Machine-learning estimates, not calculations

Pm-3m TiIr3(110) on R-3c PrAlO3(01-12) by surrogate r2SCAN+rVV10 (remark: this method failed a lab check: work of separation) → work of separation W_sep 2.2 J m⁻²
Fm-3m NdS(100) on R3m NiS(11-20) by surrogate r2SCAN+rVV10 → work of separation W_sep 1.9 J m⁻²
Ti2GaN (0001) (P6_3/mmc)/Rb2Se (110) (Fm-3m) by surrogate r2SCAN+rVV10 (remark: this method failed a lab check: work of separation) → work of separation W_sep 1 J m⁻²
TaO2 (100) (P4_2/mnm)/CuAlO2 (11-20) (P6_3/mmc) by surrogate r2SCAN+rVV10 (remark: this method failed a lab check: work of separation) → work of separation W_sep 1.5 J m⁻²
Ti5Si3 (10-10) (P6_3/mcm)/LaMg3 (100) (Fm-3m) by surrogate r2SCAN+rVV10 → work of separation W_sep 2.4 J m⁻²
YP (100) (Fm-3m)/ZnSnP2 (100) (I-42d) by surrogate r2SCAN+rVV10 (remark: this method failed a lab check: work of separation) → work of separation W_sep 0.7 J m⁻²
Ta (110) (Im-3m)/TbZn (111) (Pm-3m) by surrogate r2SCAN+rVV10 → work of separation W_sep 3.2 J m⁻²
I4/mcm Mo5Ge3(101) on P42/mnm SnO2(101) by surrogate r2SCAN+rVV10 (remark: this method failed a lab check: work of separation) → work of separation W_sep 2.8 J m⁻²
P6/mmm ThIr5(10-10) on Im-3m W(111) by surrogate r2SCAN+rVV10 → work of separation W_sep 5.4 J m⁻²
interface between Mo (110) and MgSiN2 (100) by surrogate r2SCAN+rVV10 (remark: this method failed its lab check) → work of separation W_sep 2.5 J m⁻²
MgB2 (10-10) (P6/mmm)/Au (110) (Fm-3m) by surrogate r2SCAN+rVV10 → work of separation W_sep 2.4 J m⁻²
Pnma IrSi(010) on R-3m RbSmO2(0001) by surrogate r2SCAN+rVV10 (remark: this method failed a lab check: work of separation) → work of separation W_sep 0.5 J m⁻²
P63/mmc CrSb(10-10) on Fm-3m Mg2Sn(111) by surrogate r2SCAN+rVV10 (remark: this method failed a lab check: work of separation) → work of separation W_sep 0.8 J m⁻²
AlTaO4 (010) (Pbcn)/ScAlO3 (110) (Pnma) by surrogate r2SCAN+rVV10 → work of separation W_sep 2.3 J m⁻²
HfO2 (111) (Fm-3m)/Cs2PbCl6 (111) (Fm-3m) by surrogate r2SCAN+rVV10 → work of separation W_sep 0.4 J m⁻²
Fm-3m InTe(111) on P42/mnm IrO2(100) by surrogate r2SCAN+rVV10 → work of separation W_sep 1.9 J m⁻²